crystal  symmetry  method  remark  result
AuCu₃Ge₄La₂  P4̄m2, #115  ML-DFT-r2SCAN  -  estimated band gap 0.00 eV
monolayer antimonene on NbN(100)  -  ML-r²SCAN+rVV10 with HSE06 band edges  this method failed a lab check  electron barrier 0.53 eV
InP/In₀.₃₇₅Ga₀.₆₂₅As₀.₇₅Sb₀.₂₅ interface, strained to AlAs₀.₁₈₇₅Sb₀.₈₁₂₅ (110)  -  ML-HSE06 with spin–orbit coupling  this method failed a lab check  hole barrier from the first layer into the second -0.60 eV
Ba2LiY6Si5O20F3  P63/m  ML-DFT-r2SCAN  -  hole mass 8.0 m_e
amorphous Bi76Mg14Co10 oxide  -  ML-DFT-r2SCAN  a learned potential made the glass  static dielectric constant 22.7
Mo alloyed with H (T = 650 K)  -  ML-DFT-r2SCAN  -  free energy of segregation to grain boundaries -0.84 eV
glassy Al–La–O–N (35.5 at.% Al, 6.8 at.% La, 46.2 at.% O and 11.5 at.% N)  -  ML-r²SCAN+rVV10  a learned potential made the glass  density 3.83 g/cm³
Ba3Lu2O5F2  I4/mmm  ML-DFT-HSE06  -  estimated band gap 5.05 eV
Hf3O3N2  Cmcm  ML-DFT-HSE06  -  electronic permittivity 4.74
Tl2Ce4O11  P21/c  ML-DFT-r2SCAN  -  mean electron mass 12.4 m_e
Ta5Ge  C2/m  ML-r²SCAN+rVV10  -  estimated band gap 0.00 eV
cubic PbTe(100) on top of cubic BeSe(100)  -  ML-r²SCAN+rVV10 with HSE06 band edges  -  valence offset (film less substrate) 0.52 eV